- Bi1 Ga1 Pt2 Zr2 (I$\bar{4}$2d): ML-r2SCAN largest squared electromechanical coupling coefficient for thickness vibration 0.00 %
- Mo1 O5 Sr2 (C2): ML-r2SCAN largest squared electromechanical coupling coefficient for thickness vibration 5.20 %
- Lu2 O12 W3 (P$\bar{4}$2$_1$m): ML-r2SCAN+rVV10 and r2SCAN largest squared electromechanical coupling coefficient for thickness vibration 0.13 %
- Ag1 Al4 Sc1 Te8 (C2): ML-r2SCAN+rVV10 and r2SCAN largest squared electromechanical coupling coefficient for thickness vibration 0.23 %
- In5 Mo3 P3 S4 Se5 (P1): ML-r2SCAN largest squared electromechanical coupling coefficient for thickness vibration 0.37 %
- Cr1 Li2 O6 Sn1 (Pnn2): ML-r2SCAN largest squared electromechanical coupling coefficient for thickness vibration 6.28 %
- Ag2 Na1 Ta1 Te4 (P$\bar{4}$2m): ML-r2SCAN+rVV10 and r2SCAN largest squared electromechanical coupling coefficient for thickness vibration 0.54 %
- Cu2 Ga1 La1 O7 Sr2 (Ima2): ML-r2SCAN and HSE06 largest squared electromechanical coupling coefficient for thickness vibration 0.94 %
- Cu2Cd3Ge2S8 (P-4): ML-r2SCAN+rVV10 and r2SCAN largest squared electromechanical coupling coefficient for thickness vibration 0.95 %
- H2 Na1 O4 Sb1 (Pna2$_1$): ML-r2SCAN largest squared electromechanical coupling coefficient for thickness vibration 2.42 %
- Ag2 Mg1 S4 Sn1 (Pmn2$_1$): ML-r2SCAN and PBEsol+U largest squared electromechanical coupling coefficient for thickness vibration 2.52 %
- ZnH(OH) (Cmc21): ML-r2SCAN+rVV10 and r2SCAN largest squared electromechanical coupling coefficient for thickness vibration 7.58 %
- Co3 Mg1 S4 (P3): ML-r2SCAN+U and HSE06 largest squared electromechanical coupling coefficient for thickness vibration 0.71 %
- TeS2 (Ama2): ML-r2SCAN+rVV10 and r2SCAN largest squared electromechanical coupling coefficient for thickness vibration 19.34 %
- LiIrMo3O8 (P3m1): ML-r2SCAN+U largest squared electromechanical coupling coefficient for thickness vibration 0.82 %
- In3 Na2 P3 (P6$_3$mc): ML-r2SCAN largest squared electromechanical coupling coefficient for thickness vibration 0.74 %
- As2 Cu1 Ni1 O7 (C2): ML-r2SCAN+U and HSE06 largest squared electromechanical coupling coefficient for thickness vibration 4.76 %
- As2 Sn1 Sr1 (Pna2$_1$): ML-r2SCAN largest squared electromechanical coupling coefficient for thickness vibration 6.03 %
- In5 O2 P3 S1 (Pmm2): ML-r2SCAN largest squared electromechanical coupling coefficient for thickness vibration 2.51 %
- Li2 O6 Pb1 Te1 (Pnn2): ML-r2SCAN largest squared electromechanical coupling coefficient for thickness vibration 1.20 %
- TiSn3AuS2O6 (P1): ML-r2SCAN largest squared electromechanical coupling coefficient for thickness vibration 9.08 %
- ZnMg2TeO6 (P1): ML-r2SCAN+U and HSE06 largest squared electromechanical coupling coefficient for thickness vibration 8.31 %
- BaCaF4 (Cmc21): ML-r2SCAN largest squared electromechanical coupling coefficient for thickness vibration 6.12 %
- B1 La1 O8 V2 (I$\bar{4}$m2): ML-r2SCAN largest squared electromechanical coupling coefficient for thickness vibration 0.35 %
- Cu2 Se4 Si1 Ti1 (Pmn2$_1$): ML-r2SCAN and HSE06 largest squared electromechanical coupling coefficient for thickness vibration 0.18 %
- Tb3DyO6 (Cmc21): ML-r2SCAN largest squared electromechanical coupling coefficient for thickness vibration 0.55 %
- O6 Pb1 Sr1 Te1 (I$\bar{4}$): ML-r2SCAN largest squared electromechanical coupling coefficient for thickness vibration 0.39 %
- P2 Sr4 Te1 (I$\bar{4}$2d): ML-r2SCAN+rVV10 and r2SCAN largest squared electromechanical coupling coefficient for thickness vibration 0.84 %
- Ba1 Cl2 F11 Ge1 (P2$_1$): ML-r2SCAN largest squared electromechanical coupling coefficient for thickness vibration 0.98 %
- Cs1 Er1 Ge1 S4 (P2$_1$2$_1$2$_1$): ML-r2SCAN+rVV10 and r2SCAN largest squared electromechanical coupling coefficient for thickness vibration 0.00 %
- O5 Si1 Sn3 (P2$_1$): ML-r2SCAN largest squared electromechanical coupling coefficient for thickness vibration 1.36 %
- Hf1 Mg1 S5 Sr2 (Cmc2$_1$): ML-r2SCAN largest squared electromechanical coupling coefficient for thickness vibration 8.69 %